Surrogate-model predictions

hexagonal Ti$_2$GaN(0001) with an orthorhombic Cu$_3$Al(001) overlayer by ML-r2SCAN+rVV10 => work of interfacial separation 4.27 J/m2
rock salt-structured TiC(110) with a RuAl(110) overlayer by ML-r2SCAN+rVV10 (remark: this method has passed no lab check, and failed one on pairs that react) => work of separation (WoS) 4.61 J/m2
trigonal CaMg$_2$As$_2$(0001) with an orthorhombic TlF(100) overlayer by ML-r2SCAN+rVV10 => work of interfacial separation 0.56 J/m2
orthorhombic RuGa$_2$(001) with a cubic Co$_2$MnAl(111) overlayer by ML-r2SCAN+rVV10 (remark: this method failed a lab check: work of separation) => work of interfacial separation 3.64 J/m2
cubic V(100) with a rhombohedral Sb(0001) overlayer by ML-r2SCAN+rVV10 => work of interfacial separation 2.47 J/m2
tetragonal AgAlSe$_2$(103) with a tetragonal ZrH$_2$(101) overlayer by ML-r2SCAN+rVV10 (remark: this method failed a lab check: work of separation) => work of interfacial separation 1.36 J/m2
P4/mcc NbTe4(110) on I-4 BAsO4(100) by ML-r2SCAN+rVV10 (remark: this method failed a lab check: work of separation) => work of interfacial separation 0.25 J/m2
hexagonal Pt$_2$Si$_3$(10$\bar{1}$0) with a hexagonal MoN(10$\bar{1}$0) overlayer by ML-r2SCAN+rVV10 => work of interfacial separation 2.38 J/m2
P42/mnm CoGa3(001) on Fm-3m Cu(100) by ML-r2SCAN+rVV10 => work of interfacial separation 2.71 J/m2
orthorhombic Pb$_3$O$_4$(110) with a trigonal TiSe$_2$(0001) overlayer by ML-r2SCAN+rVV10 (remark: this method failed a lab check: work of separation) => work of interfacial separation 0.33 J/m2
tetragonal CaWO$_4$(101) with an orthorhombic SrSn(111) overlayer by ML-r2SCAN+rVV10 (remark: this method failed a lab check: work of separation) => work of interfacial separation 0.61 J/m2
tetragonal TiGa$_3$(112) with a cubic HfC(100) overlayer by ML-r2SCAN+rVV10 => work of interfacial separation 2.14 J/m2
C-terminated antiperovskite-structured Ti$_3$AlC(001) with an Au(001) overlayer by ML-r2SCAN+rVV10 (remark: this method has passed no lab check, and failed one on pairs that react) => work of separation (WoS) 2.75 J/m2
C49-structured HfSi$_2$(101) with a CuPd(110) overlayer by ML-r2SCAN+rVV10 (remark: this method has passed no lab check, and failed one on pairs that react) => work of separation (WoS) 3.45 J/m2
cubic PbSe(100) with a cubic BaSe(100) overlayer by ML-r2SCAN+rVV10 => work of interfacial separation 0.48 J/m2
rhombohedral perovskite-structured LaAlO$_3$(11$\bar{2}$0) with a Fe(110) overlayer by ML-r2SCAN+rVV10 (remark: this method failed a lab check: a work of adhesion's change between two substrates) => work of separation (WoS) 1.51 J/m2